crystal, theory, interface energy [J/m²]
Zr₅Pb₃/aluminum antimonide (001) metal-semiconductor junction, ML-r2SCAN, 0.19
nickel antimonide/AlGaAs₂ (110) metal-semiconductor junction, ML-r2SCAN, 0.93
RhIn/α-Ga₂O₃ (0001) metal-semiconductor junction, ML-r2SCAN, 1.34
niobium diboride/gallium arsenide (100) metal-semiconductor junction, ML-r2SCAN, 1.38
ScPd₂Ga/β-Ga₂O₃ (100) metal-semiconductor junction, ML-r2SCAN, -1.73
tantalum nitride/InGaP₂ (001) metal-semiconductor junction, ML-r2SCAN, -0.43
Pt3Ga on AlGaAs2(001), ML-r2SCAN, 0.15
Ta₂Ni/beryllium telluride (110) metal-semiconductor junction, ML-r2SCAN, 1.17
barium monogermanide/c-BN (110) metal-semiconductor junction, ML-r2SCAN, 3.07
Y₅Sn₃/InAlAs₂ (110) metal-semiconductor junction, ML-r2SCAN, -0.78
W₂Ge/zinc telluride (001) metal-semiconductor junction, ML-r2SCAN, 1.45
rhodium silicide/4H-SiC (0001̄) metal-semiconductor junction, ML-r2SCAN, 1.76